ML-HSEsol predicts that MgHgS2 (Pna21) has an electronic permittivity of 5.10.

ML-HSE06 + SOC predicts that the junction between Al0.8125Ga0.1875As0.9375P0.0625 and Al0.25In0.75As (substrate: In0.25Ga0.75As(001)) (remark: this method failed a lab check) has an electron barrier from the first layer into the second of -0.47 eV.

ML-r2SCAN+U+rVV10 predicts that Ca4Ge3O10 (I4/mmm) has a formation energy of -2.68 eV per atom.

ML-r2SCAN+rVV10 predicts that Ba32B14.4O53.6 glass (remark: a learned potential made the glass) has a formation energy of -2.96 eV/atom.

ML-r2SCANh gives CdO7Ti3 (I-4m2) (remark: without LO-TO splitting) a highest zone-center phonon of 856 cm⁻¹.

ML-r2SCAN+rVV10 gives amorphous Si88H3N5S4 at 2.372 g/cm³ (remark: a learned potential made the glass) a formation energy of 0.14 eV/atom.

ML-r2SCAN+rVV10 predicts that tellurium-sulfur glass (83 at.% Te and 17 at.% S) (remark: a learned potential made the glass) has a density of 5.34 g/cm³.

ML-r2SCAN+rVV10 with HSE06 band edges gives LaNi2(111) on top of CdAs2(100) (remark: this method failed a lab check) an electron barrier of 0.03 eV.

ML-r2SCAN+rVV10 gives EuI8Sn3 (R-3m) a hole mass of 16.7 m_e.

ML-DFT-r2SCAN gives CaIr2Si2Sr (P4mm) a plasma frequency of 3.35 eV.

ML-DFT-r2SCAN predicts that Si27.1Mg7.1Ti1.4O64.3 glass (remark: a learned potential made the glass) has a formation energy of -2.91 eV/atom.

ML-DFT-r2SCAN predicts that HfO8Se2 (Pnma) (remark: without LO-TO splitting) has a highest zone-center phonon of 1058 cm⁻¹.

an ML model of the study of adsorption in HSE06 (starting from r2SCAN's structures) gives a (312)-oriented surface of Al5NbNi4 (P4/mmm) an adsorption energy of H by HSE06 of -0.89 eV.

ML-HSE06 + SOC predicts that the junction between GaSb0.4375As0.5625 and In0.125Ga0.875As0.5625Sb0.4375 (substrate: InP(001)) (remark: this method failed a lab check) has an electron barrier from the first layer into the second of -0.06 eV.

ML-r2SCAN+rVV10 gives the N-terminated antiperovskite-structured Ti3AlN(111)–CuZn(110) interface (remark: this method failed a lab check) a work of separation of 2.75 J/m².

an ML model of a dielectric-dependent hybrid + SOC gives KTa0.25Nb0.75O3/NaTa0.5Sb0.5O3 on BiAl0.25Sc0.75O3(001) (remark: this method failed a lab check) an electron barrier from the first layer into the second of 1.44 eV.

ML-r2SCAN+rVV10 gives AgMg(110) on B-ended MgB2(0001) (aluminium diboride structure) (remark: this method failed a lab check) a work of separation of 3.25 J/m².

ML-DFT-r2SCAN gives a Hf5Si3/3C-SiC(001) Schottky contact an interface energy of 1.95 J/m².

ML-r2SCAN with HSE06 band edges gives Al on Sn's site in Zn2SnSiAs4 (I-4) (in the growth that favours it most) (remark: further charges may be stable) a formation energy with Fermi level in mid gap of -0.21 eV.

ML-DFT-r2SCAN gives the crystalline NbAlV2/amorphous ZrO2 interface, with 4.5 interfacial O atoms per nm² (remark: a learned potential made the glass) a unrelaxed work of separation of 3.07 J/m².

ML-r2SCAN+rVV10 on a learned potential's paths gives Ag migration by the interstitial mechanism in AgHgSI (Pmma) (charge: 1, path: the easiest) a migration barrier of 0.10 eV.

ML-DFT-HSE06 gives germanium-arsenic-antimony-selenium glass (45 at.% Ge, 12 at.% As, 14 at.% Sb and 29 at.% Se) (remark: a learned potential made the glass) an estimated gap without tail states of 1.48 eV.

ML-r2SCAN+rVV10 gives CaSnTe2 (P21/c) an estimated band gap of 1.10 eV.

ML-DFT-r2SCAN gives a neutral indium vacancy in InIr2La (P63/mmc) (In-rich) a formation energy of 2.22 eV.